Estimated by a model fitted to DFT

When a complex of a Fe_Hf substitution and substitutional N on the O sublattice in monoclinic HfO2 is calculated with ML-HSE06 (remark: shallow levels aren't counted), the -2/-3 level relative to the VBM is 3.87 eV. When interstitial C next to interstitial Li in 4H-SiC is calculated with ML-predicted HSE06 (remark: shallow levels aren't counted), the energy of the +1/0 transition below the conduction band bottom is 1.5 eV. We ran surrogate HSE06 on a Co interstitial paired with a Na atom at an interstitial site in diamond cubic Si [Fd-3m] and found that its binding energy, neutral complex from neutral partners is 0.23 eV.